Machine-learning estimates, not calculations

Calculations on orthorhombic ScGe (010) grown on orthorhombic CoB (210) with surrogate r2SCAN+rVV10 yield a work of separation per unit area of 3.1 J m-2.
Calculations on TiSi2 (111) [Fddd] grown on hexagonal Zr5Al3C (10-10) with surrogate r2SCAN+rVV10 yield a work of separation per unit area of 2.9 J m-2.
With surrogate r2SCAN+rVV10, we obtain for hexagonal TlInS2 (0001) grown on rhombohedral BiI3 (0001) a work of separation per unit area of 0.19 J m-2.
Calculations on trigonal Li2CeP2 (10-11) grown on cubic BaO (100) with surrogate r2SCAN+rVV10 yield a work of separation per unit area of 0.94 J m-2.
With surrogate r2SCAN+rVV10, we obtain for half-Heusler LiAlGe (110) grown on orthorhombic Sr2SnS4 (100) a work of separation per unit area of 0.66 J m-2.
Calculations on cubic HfW2 (110) grown on cubic TaIr3 (110) with surrogate r2SCAN+rVV10 yield a work of separation per unit area of 6.8 J m-2.
With surrogate r2SCAN+rVV10, we obtain for the fluorite-type PbF2 (111)–Zn (0001) interface (remark: this method failed a lab check: a work of adhesion's change between two substrates) an interface separation energy of 0.42 J m-2.
Calculations on P63/mmc Ru(0001) on R-3m RbLaO2(0001) with surrogate r2SCAN+rVV10 (remark: this method failed a lab check: work of separation) yield a work of separation per unit area of 0.5 J m-2.
Calculations on Ti(0001) on YAlO3(010) (orthorhombic perovskite structure) with surrogate r2SCAN+rVV10 (remark: this method failed a lab check: a work of adhesion's change between two substrates) yield an interface separation energy of 3.45 J m-2.
Calculations on AlB2-type YSi2 (10-11) grown on rhombohedral ZnSnF6 (01-12) with surrogate r2SCAN+rVV10 (remark: this method failed a lab check: work of separation) yield a work of separation per unit area of 0.63 J m-2.
Calculations on α-Al (100) grown on orthorhombic Ru2Si (001) with surrogate r2SCAN+rVV10 yield a work of separation per unit area of 3.59 J m-2.
Calculations on Pm-3m Ni3Ge(100) on Pm-3n W(100) with surrogate r2SCAN+rVV10 yield a work of separation per unit area of 6.44 J m-2.
With surrogate r2SCAN+rVV10, we obtain for orthorhombic Ir2Si (001) grown on cubic ScSe (100) a work of separation per unit area of 2.75 J m-2.
With surrogate r2SCAN+rVV10, we obtain for Pm-3m VRh3(110) on F-43m CdS(110) (remark: this method failed a lab check: work of separation) a work of separation per unit area of 2.04 J m-2.
Calculations on Pm-3m RuAl(100) on Cmce Ga(111) with surrogate r2SCAN+rVV10 yield a work of separation per unit area of 5.26 J m-2.
With surrogate r2SCAN+rVV10, we obtain for rhombohedral Ni3C (11-23) grown on cubic Nb3Ge (100) a work of separation per unit area of 4.46 J m-2.
Calculations on Pm-3m YAg(100) on Fm-3m Al(110) with surrogate r2SCAN+rVV10 yield a work of separation per unit area of 2.6 J m-2.
Calculations on cubic LaNi2 (110) grown on cubic Pd16S7 (110) with surrogate r2SCAN+rVV10 yield a work of separation per unit area of 3.47 J m-2.
Calculations on orthorhombic ScSi (001) grown on γ-Li3PO4 (100) with surrogate r2SCAN+rVV10 (remark: this method failed a lab check: work of separation) yield a work of separation per unit area of 1.06 J m-2.
With surrogate r2SCAN+rVV10, we obtain for R-3m Sb(0001) on P4/mmm TiAl(101) a work of separation per unit area of 1.28 J m-2.
With surrogate r2SCAN+rVV10, we obtain for I4/mcm Mo5Ge3(100) on Pm-3m YbHg(100) a work of separation per unit area of 2.46 J m-2.
With surrogate r2SCAN+rVV10, we obtain for rhombohedral LaCuO2 (11-20) grown on tetragonal BaTiO3 (210) a work of separation per unit area of 1.15 J m-2.
Calculations on tetragonal HfO2 (001) grown on cubic Cs2TeBr6 (100) with surrogate r2SCAN+rVV10 yield a work of separation per unit area of 0.22 J m-2.
Calculations on tetragonal ZrS (001) grown on β-Zr2N2S (0001) with surrogate r2SCAN+rVV10 (remark: this method failed a lab check: work of separation) yield a work of separation per unit area of 0.81 J m-2.